trigonal MgCl$_{2}$ (0001)/CsCl-type YbIn (100) stack, fit 2 by ML-r2SCAN+rVV10 (remark: this method failed a lab check) → work of separation 0.3 J m-2